Machine-learned estimates follow: all values approximate what the named method would give, and none is a calculation or measurement. Some random noise has been added.

The ML-predicted HSE06 data give the neutral-state binding energy for a defect pair in BeO (P63mc) with Ag at an interstitial site next to the Bi_O substitutional defect as 4.9 eV.
This section concerns one N atom in an interstitial position at the boundary between Ge(110) and a film of NiSi (remark: an idealized interface), whose segregation energy (energy change on moving the dopant from inside the semiconductor to its most stable interface site) in ML-predicted r2SCAN is -1.50 eV.
For F at a site normally held by Te and a single Pt interstitial side by side in zinc-blende ZnTe, the binding energy (energy released when two neutral defects form a neutral pair) expected from ML-predicted HSE06 is 0.9 eV.
Going by ML-predicted r2SCAN, the dopant segregation energy (best interface site relative to the semiconductor interior, negative if the interface is preferred) for a single Sn atom replacing Si at the interface of Si3Ge(001) with an overlayer of amorphous Y2Zr2O7 (remark: an idealized interface; a learned potential made the glass) should be -0.4 eV.
For a system consisting of the complex formed when a single Mo interstitial joins a vacancy with two In on neighbouring lattice sites in silicon, the ML-predicted HSE06 interstitial binding energy (relative to the existing neutral cluster and a distant neutral interstitial, positive if bound) is 2.0 eV.
Result for the V_Zr defect with the Be_Zr substitutional defect as its nearest neighbour in HfZrO4, ML-predicted HSE06 level, defect-pair binding energy (all species neutral, positive for attraction): about 0.6 eV.
For a system consisting of the Sr5Ge3/SiGe(001) interface with Bi on a host lattice site (remark: an idealized interface), the ML-predicted r2SCAN segregation energy (energy change on moving the dopant from inside the semiconductor to its most stable interface site) is about -0.65 eV.
The ML-predicted HSE06 data give the neutral-pair binding energy (positive when the pair is more stable than its separate neutral parts) for Zn on the Ge sublattice and Hf at a site normally held by Si side by side in SiGe (F-43m) as 1.1 eV.
The ML-predicted HSE06 value of the pairwise binding energy for the Se monovacancy adjacent to a single Hf interstitial in zinc-blende ZnSe (remark: all defects neutral) is about 2.5 eV.
When substitutional Bi at the interface of Si(001) with an overlayer of Yb (remark: an idealized interface) is treated with ML-predicted r2SCAN, the interface segregation energy is about -0.90 eV.
For the Au(111)-on-Ti-ended 211 MAX-type Ti2SC(0001) interface carrying C at an areal density of 11.3 nm^-2 (remark: this method has passed no lab check, and failed one on pairs that react), the ML-predicted r2SCAN+rVV10 relaxed work of separation is about 0.92 J/m2.
We report the ML-predicted HSE06 interstitial detachment energy (cost of moving the added interstitial far from the cluster, all species neutral) for Fe at an interstitial site bound to the P4V cluster in Ge (Fd-3m) as 3.97 eV.
The table lists the ML-predicted r2SCAN+rVV10 relaxed work of separation for the Cr(110)/N-ended TaN(0001) (tungsten carbide structure) junction incorporating 7.4e14 atoms/cm² of Mg (remark: this method has passed no lab check, and failed one on pairs that react) as 2.41 J/m2.
Our ML-predicted r2SCAN estimate of the interfacial work of separation for Ag(111) on Sr2TiO4(001) (K2NiF4 structure) with C at a coverage of 0.67 ML where the two meet (remark: not checked against measurements) is about 0.7 J/m².
The ML-predicted r2SCAN+rVV10 functional places the relaxed work of adhesion for Nb(110) in contact with FeB-type HfSi(210) across an interface containing an amount of N equivalent to 0.43 ML (remark: this method has passed no lab check, and failed one on pairs that react) at 3.4 J/m².
Within ML-predicted r2SCAN, the bulk-to-interface transfer energy (dopant energy at the best interface site minus that in the semiconductor) for an interstitial Cr atom at the buried interface of amorphous Y2O3-covered SiGe(001) (remark: an idealized interface; a learned potential made the glass) comes to about -1.0 eV.
The ML-predicted r2SCAN value of the work of adhesion (energy per area to part the interface into relaxed surfaces, leaving the impurity where the energy is lower) for an overlayer of Au(001) on tugarinovite-type MoO2(010) with a sheet density of 5.6e14 H atoms per cm² at the buried interface (remark: not checked against measurements) is about 0.1 J/m2.
What does ML-predicted HSE06 give for the association energy (energy released on pairing, with all species neutral) of a single B interstitial and Mg at a site normally held by Zn in adjacent positions in the InGaZnO4 lattice? about 1.1 eV.
